ML estimates for possibly hypothetical materials (not first-principles results):

ML-r²SCAN+rVV10 gives Ga₂In₂CdNbO₇ (Pna2₁, #33) an electron effective mass of 0.8 mₑ.

ML-r²SCAN+U predicts that VTa₂YC₂O₁₂ (P3̄1c, #163) has an electron effective mass of 3 mₑ.

ML-r²SCAN+rVV10, without spin-orbit coupling, over all directions predicts that CdAlAsSe (P-3m1) has an electron effective mass of 0.14 mₑ.

ML-r²SCAN+rVV10 gives C₁₄H₁₆CuF₈O₁₀ (P1̄, #2) an electron effective mass of 30 mₑ.

ML-r²SCAN+rVV10 gives Ta₂Ge₂₃H₁₈N₂O₁₅ (R3c, #161) an electron effective mass of 2.7 mₑ.

ML-r²SCAN+rVV10 predicts that ZrAc₃K₃S₈ (R3̄m, #166) has an electron effective mass of 0.9 mₑ.

ML-r²SCAN+rVV10 predicts that Pb₄PrAc₃O₁₄ (P2/c, #13) has an electron effective mass of 0.4 mₑ.

ML-r²SCAN predicts that Ti₃SeO₈ (P1, #1) has an electron effective mass of 3 mₑ.

ML-r²SCAN+rVV10 gives Ag₂Zn₂HfB₂Se₈ (Pna2₁, #33) an electron effective mass of 1.3 mₑ.

ML-r²SCAN+rVV10 gives C₁₆H₁₀N₄ (P1̄, #2) an electron effective mass of 4 mₑ.

ML-r²SCAN predicts that AlAs2VSe6 (R3) has an electron effective mass of 2.5 mₑ.

ML-r²SCAN predicts that ordered Cs₀.₅Li₀.₅F (C2/c, #15) has an electron effective mass of 0.5 mₑ.

ML-r²SCAN+U gives PdMnNa₄O₆ (C2, #5) an electron effective mass of 2.7 mₑ.

ML-r²SCAN predicts that EuCsP₄O₁₂ (P2₁/c, #14) has an electron effective mass of 38 mₑ.

ML-r²SCAN+rVV10 predicts that YNa₂CsI₂Cl₄ (R3, #146) has an electron effective mass of 5 mₑ.

ML-r²SCAN+rVV10 gives Tl₂Mg₉SiTe₂S₁₀ (P1̄, #2) an electron effective mass of 0.6 mₑ.

ML-r²SCAN predicts that Hg₃RaNa₄F₁₂ (Im3̄, #204) has an electron effective mass of 0.6 mₑ.

ML-r²SCAN+rVV10 predicts that AlSeBr7 (Pc) has an electron effective mass of 4 mₑ.

ML-r²SCAN gives Ca2Ag3AsO6 (P21/m) an electron effective mass of 0.5 mₑ.

ML-r²SCAN+rVV10 gives SnCd₂Cs₁₈Cl₂₄ (R3̄, #148) an electron effective mass of 1.7 mₑ.

ML-r²SCAN+rVV10 predicts that LiBSi₂O₄F₂·2H₂O (P2₁/c, #14) has an electron effective mass of 0.6 mₑ.

ML-r²SCAN+U predicts that SnCoK₂O₄ (I4̄, #82) has an electron effective mass of 0.4 mₑ.

ML-r²SCAN predicts that Sn₃Ca₂O₈ (P6₃mc, #186) has an electron effective mass of 0.4 mₑ.

ML-r²SCAN predicts that pyrochlore Tc₂Dy₂O₇ has an electron effective mass of 1.7 mₑ.